Machine-learning estimates for materials that may not exist (not calculations)

[ML-r2SCAN+rVV10] Na5AuAs2 [P63/mmc]: effective mass of holes = 1.20 m₀
[ML-r2SCAN meta-GGA] TiO(CO3) [P212121]: effective mass of holes = 3.8 m₀
[ML-r2SCAN meta-GGA] SrSi2AgSbO8 [C2/c]: effective mass of holes = 9.7 m₀
[ML-r2SCAN meta-GGA] ZnMg2MoN4 [P21]: effective mass of holes = 2.13 m₀
[ML-r2SCAN meta-GGA] C11H15BO3 [P-1]: effective mass of holes = 8.2 m₀
[ML-r2SCAN meta-GGA] sodium trifluorocuprate [P21/m]: effective mass of holes = 9.9 m₀
[ML-r2SCAN meta-GGA] K2Np3O8(SO3)2 [P-1]: effective mass of holes = 19.9 m₀
[ML-r2SCAN+rVV10] C7H5Br2TiO2 [P-1]: effective mass of holes = 10.5 m₀
[ML-r2SCAN+U] CaIn2FeO6 [R3]: effective mass of holes = 5.8 m₀
[ML-r2SCAN meta-GGA] C12H8O3S [P-1]: effective mass of holes = 7.6 m₀
[ML-r2SCAN+rVV10] Pr5C2Br8 [P-1]: effective mass of holes = 3.6 m₀
[ML-r2SCAN+rVV10] CeCuCl6 [P63/mmc]: effective mass of holes = 6.3 m₀
[ML-r2SCAN+rVV10] Ag2SiTe3 [Cmc21]: effective mass of holes = 0.59 m₀
[ML-r2SCAN meta-GGA] Y2MgHfO6 [P21/c]: effective mass of holes = 2.81 m₀
[ML-r2SCAN meta-GGA] YHfONTe [P-3m1]: effective mass of holes = 0.46 m₀
[ML-r2SCAN meta-GGA] MgZn5Ga2SiO11 [Fmmm]: effective mass of holes = 1.82 m₀